However they are worded, all statements below give machine-learned estimates of the named method's results, not calculations or measurements. Some random noise has been added.

The estimated r2SCAN value of the work of separation after relaxation for Sr (111) on TiAl-ended Ti$_{3}$AlC (001) with 1 ML of H where the two meet (remark: not checked against measurements) is 1.12 J/m2.
For the Pt$_{3}$Sn (111)/O-ended PdCoO$_{2}$ (0001) boundary decorated with 1/4 ML of Mn (remark: not checked against measurements), the relaxed separation energy per unit area expected from estimated r2SCAN is 1.7 J/m2.
In the estimated r2SCAN description of the In (101)/LiF (001) interface after the addition of H at a coverage of 1.17 ML (remark: not checked against measurements), the film-substrate work of separation (including relaxation, with the impurity remaining on the surface where it is more stable) is 0.1 J/m2.
The short answer is that the estimated r2SCAN impurity-modified work of separation for the Zn (0001)/B-ended W$_{2}$B (001) interface with 9.7e14 atoms/cm² of C (remark: not checked against measurements) is 1.2 J/m2.
System: TiN (001) on HfSi (111) with 5.2 Ti atoms per square nanometre where the two meet (remark: this method has passed no lab check, and failed one on pairs that react); functional: estimated r2SCAN+rVV10; work of separation (relaxed, with the impurity staying on whichever surface gives the lower energy): about 2.1 J/m2.
Estimated r2SCAN predicts the relaxed work of separation (cost per unit area of detaching the film, with the impurity on the more favourable face) for RhSi (001) coated with W (110), with 4.6 C atoms per square nanometre at the boundary (remark: not checked against measurements) to be about 2.78 J/m2.
We report the estimated r2SCAN+rVV10 work of separation for an interface holding Ti at 0.44 monolayer coverage between CuPd (110) and WO$_{3}$ (010) (remark: this method failed a lab check: a work of adhesion's change between two substrates) as 2.64 J/m2.
In the estimated r2SCAN description of the NiAl (110)/rock salt-structured TaN (110) interface with N at 8.6 atoms per nm² (remark: not checked against measurements), the relaxed work of adhesion is about 1.1 J/m2.
In the estimated r2SCAN description of W (110) on WC-ended W$_{2}$C (110) with 2.5 N atoms per square nanometre trapped beneath the film (remark: not checked against measurements), the work of separation after relaxation is 3.9 J/m2.
The estimated r2SCAN relaxed work of adhesion for the interface between Ni (001) and rutile-structured TiO$_{2}$ (110) containing 13.1 atoms/nm² of O (remark: not checked against measurements) is 0.4 J/m2.
Estimated r2SCAN+rVV10 predicts the work of separation (relaxed, with the impurity staying on whichever surface gives the lower energy) for the Nb (110)/PtCoO$_{2}$ (01-12) stack with 5.8 atoms/nm² of C between the layers (remark: this method has passed no lab check, and failed one on pairs that react) to be 3.29 J/m2.
As for the NiAl (110)/NiSi$_{2}$ (110) junction incorporating C impurities at 7.8e14 cm⁻² (remark: not checked against measurements), the relaxed separation work with estimated r2SCAN comes out at about 2.0 J/m2.
The estimated r2SCAN number for the relaxed work of separation (cost per unit area of detaching the film, with the impurity on the more favourable face) of Ni (001) on baddeleyite-structured ZrO$_{2}$ (-111) with S at a dose of 6.8e14 cm^-2 between them (remark: not checked against measurements) is 0.3 J/m2.
For the relaxed work of separation (cost per unit area of detaching the film, with the impurity on the more favourable face) of CoAl (110) deposited over Cl at 0.60 monolayer coverage on MgO (001) (remark: not checked against measurements), estimated r2SCAN yields about 0.3 J/m2.
If you need the relaxed work of separation (impurity left on the energetically preferred surface) for a film of Ru (0001) on β-silicon nitride-structured Si$_{3}$N$_{4}$ (10-10) with 3/4 ML of F at the interface (remark: this method failed its lab check), estimated r2SCAN+rVV10 gives 2.3 J/m2.
In the estimated r2SCAN description of a film of W (110) on HfN (110) with H at an areal density of 12.7 nm^-2 at the interface (remark: not checked against measurements), the work of separation is 2.4 J/m2.
The film-substrate work of separation (including relaxation, with the impurity remaining on the surface where it is more stable) that estimated r2SCAN+rVV10 assigns to Cu (001) bonded to Sb$_{2}$O$_{3}$ (100) with C at a dose of 6.0e14 cm^-2 in between (remark: this method failed a lab check: a work of adhesion's change between two substrates) is 0.6 J/m2.
System: Ru (0001) bonded to rutile-structured TiO$_{2}$ (110) with F at a coverage of 0.92 ML in between (remark: not checked against measurements); functional: estimated r2SCAN; separation energy per unit area (after relaxation, impurity kept on the side that minimizes the energy): 0.1 J/m2.
